crystal  space group  system  theory  result
La7Co7Ag7P2Pd13  R3  -  ML-r2SCAN  vF,rms 2.5 ×10⁵ m/s
Ca2NiHg3Ge4  P-4m2  -  ML-r2SCAN  lightness in the CIE L*a*b* color space 76
SnZnK2Po2S2  P3m1  -  ML-r2SCAN  birefringence Δn 0.80
GdInMo2O8  P-3m1  -  ML-r2SCAN+U  hole eff. mass (c direction) 1.8 m₀
Nb2HfGe2  P4/mbm  -  ML-r2SCAN  real part ε1 of the complex permittivity for 633 nm light 3
LaTlSe2  R-3m  -  ML-r2SCAN+rVV10 shifted to the HSE06 gap  optical birefringence (λ → ∞) 0.03
Tl2GeMo3O12  R-3m  -  ML-r2SCAN shifted to the HSE06 gap  index of refraction along c at a wavelength of 589 nm 2.4
Fe3CrN4  P-4m2  -  ML-r2SCAN  max. phonon frequency 744 cm-1
InTlLi2Br6  P21/c  -  ML-HSE06  predicted minimum direct band gap 3.6 eV
Ir4Cu3BaO12  Im-3  neutral Cu vacancy defect (Vac_Cu), copper chemical potential at its upper limit  ML-r2SCAN  ΔM_tot 2.8 μ_B
In4PdAgAu2  R-3m  -  ML-r2SCAN  ρ × λ (best axis) 10 ×10⁻¹⁶ Ω m²
CuYBaTeSe2  Cmcm  -  ML-r2SCAN+rVV10 shifted to the HSE06 gap  direct absorption edge (α = 1 μm⁻¹) 2.2 eV